interface between Ir (001) and N-terminated antiperovskite-type Ti3AlN (001) by ML-r²SCAN+rVV10 (remark: this method failed a lab check) → work of separation 5.07 J/m^2
Al(111) on ZrSiO4(100) (zircon structure) by ML-r²SCAN+rVV10 (remark: this method failed a lab check) → work of separation 0.81 J/m^2
Tl(0001) on TiSi(001) (FeB structure) by ML-r²SCAN+rVV10 (remark: this method failed a lab check) → work of separation 1.27 J/m^2
interface between Ba (110) and MoN-terminated δ-MoN-type MoN (11−20) by ML-r²SCAN+rVV10 (remark: this method failed a lab check) → work of separation 2.10 J/m^2
interface between Bi (0001) and FeB-type ZrSi (210) by ML-r²SCAN+rVV10 (remark: this method failed a lab check) → work of separation 0.88 J/m^2
interface between Cu (001) and TiSi2 (010) (C54 type) by ML-r²SCAN+rVV10 (remark: this method failed a lab check) → work of separation 3.13 J/m^2
interface between Pt (001) and TiO2 (001) (brookite type) by ML-r²SCAN+rVV10 (remark: this method failed a lab check) → work of separation 1.30 J/m^2
interface between Nb (110) and rock salt-type VC (110) by ML-r²SCAN+rVV10 (remark: this method failed a lab check) → work of separation 5.51 J/m^2
interface between Zn (0001) and Ti-terminated 211 MAX-type Ti2GaC (0001) by ML-r²SCAN+rVV10 (remark: this method failed a lab check) → work of separation 3.51 J/m^2
Cd(0001) on YSi(111) (CrB structure) by ML-r²SCAN+rVV10 (remark: this method failed a lab check) → work of separation 1.33 J/m^2
interface between Li (110) and Co-terminated FeSi-type CoSi (111) by ML-r²SCAN+rVV10 (remark: this method failed a lab check) → work of separation 2.42 J/m^2
interface between Re (0001) and fluorite-type PbF2 (111) by ML-r²SCAN+rVV10 (remark: this method failed a lab check) → work of separation 0.89 J/m^2
interface between Ag (111) and andalusite-type Al2SiO5 (001) by ML-r²SCAN+rVV10 (remark: this method failed a lab check) → work of separation 0.68 J/m^2
interface between Ir (111) and rutile-type OsO2 (101) by ML-r²SCAN+rVV10 (remark: this method failed a lab check) → work of separation 2.48 J/m^2
interface between Bi (0001) and rutile-type IrO2 (110) by ML-r²SCAN+rVV10 (remark: this method failed a lab check) → work of separation 1.58 J/m^2
interface between Ag (111) and C-terminated antiperovskite-type Ti3AlC (111) by ML-r²SCAN+rVV10 (remark: this method failed a lab check) → work of separation 2.44 J/m^2